Crystal & Space group & System & Method & Remark & Result \\
\hline
amorphous Sr56Te44 oxide & - & - & ML-r²SCAN & a learned potential made the glass & energy of formation -2.26 eV per atom \\
Al2PAs & I-42d & (110) surface & ML-r2SCAN+rVV10 & - & ionization energy 5.80 eV \\
HgIn$_4$As$_4$Se & R3m, rhombohedral & Y replacing In & ML-HSE & further charges may be stable & ε(+1/0) − E$_v$ 0.01 eV \\
amorphous HfSiO$_4$ covered by Ta$_3$Ru, with 2 interfacial O atoms per nm² & - & - & ML-r²SCAN & a learned potential made the glass; this method failed a lab check & gate electrode EWF 4.27 eV \\
Zn2Fe2OS3 & P-4m2 & - & ML-r²SCAN & - & ΔE$_f$ -0.89 eV per atom \\
Mn4Fe2Zr3 & C2/m & - & ML-r²SCAN & - & incompressibility 94 GPa \\
CuAl3As2Se2 & P-4m2 & Nb on As's site & ML-r2SCAN with HSE06 band edges & further charges may be stable & ε(0/−1) − E$_v$ 1.31 eV \\
amorphous 92.5SiO$_2$–7.5Y$_2$O$_3$ (mol%) & - & - & ML-HSE & a learned potential made the glass & predicted E$_{gap}$ (incl. tail states) 6.06 eV \\
TiSi(210)/NaI(100) interface & - & - & ML-r2SCAN+rVV10 & this method failed a lab check & ideal work of separation (W$_{sep}$) 0.44 J/m^2 \\
amorphous Ge84Ti16 oxide & - & - & ML-r²SCAN & a learned potential made the glass & energy of formation -2.24 eV per atom \\
amorphous 42.9SnO$_2$–19Al$_2$O$_3$–38.1MgO (mol%) & - & - & ML-r2SCAN+rVV10 & a learned potential made the glass & volumetric mass density 4.70 g/cm^3 \\
monolayer GaTe on PdBi2 & - & - & ML-r2SCAN+rVV10 & - & work per unit area to rigidly separate the interface 0.27 J/m^2 \\
ZnCd$_2$Se$_3$ & Cc, monoclinic & Cd self-interstitial & ML-HSE & further charges may be stable & ε(+1/0) − E$_v$ 1.75 eV \\
Ba2SnS4 & Ama2 & - & ML-r2SCAN+rVV10 & - & ΔE$_f$ -1.70 eV per atom \\
chromium(II) orthosilicate (Cr$_2$SiO$_4$) & Pnma, orthorhombic & migration of the Cr vacancy, ion charge: 2, path: the easiest & ML-HSE06 on a learned potential's paths & - & activation energy for migration 1.45 eV \\
Ba16MgMnPb4 & Cmmm & - & ML-r²SCAN & - & Drude plasma energy ħΩ_p 1.08 eV \\
Al$_2$WO$_6$ & P321, trigonal & antisite Al on the W sublattice & ML-r2SCAN with HSE06 band edges & further charges may be stable & ε(0/−1) − E$_v$ 1.36 eV \\
MgZrCuAg & F-43m & - & ML-r²SCAN & - & predicted band gap E$_g$ 0.00 eV \\
Mg$_2$Cr$_2$Fe$_9$Sn$_4$Mo$_4$ & P2/m, monoclinic & - & ML-HSE & - & predicted band gap E$_g$ 0.00 eV \\
ordered Cd$_{0.75}$Zn$_{0.25}$S & P$\bar{4}$3m, cubic & Li replacing Zn & ML-r2SCAN with HSE06 band edges & further charges may be stable & ε(0/−1) − E$_v$ 0.23 eV \\
ErSb/H-terminated diamond(111) metal-semiconductor junction & - & - & ML-r²SCAN & - & interfacial energy σ 0.08 J/m^2 \\
single-layer Bi$_2$Te$_3$ supported on TiS$_2$ & - & - & ML-r2SCAN+rVV10 & - & work per unit area to rigidly separate the interface 0.26 J/m^2 \\
FeGe8Bi7S8 & P1 & - & ML-HSE & - & predicted band gap E$_g$ 0.45 eV \\
Au host with Pb solute at T = 800 K & - & - & ML-r²SCAN & - & Gibbs free energy of grain boundary segregation -0.45 eV \\